- Ca2ScTaO6 [P-1]: ML-r²SCAN static dielectric constant 32.5
- Y2SeS2 [P-3m1, No. 164]: ML-r²SCAN static dielectric constant 14.6
- LiO2 [Pa-3]: ML-r²SCAN static dielectric constant 7.8
- LaZn2Bi3Mo2O12 [P1]: ML-r2SCAN+U and HSE06 static dielectric constant 41.0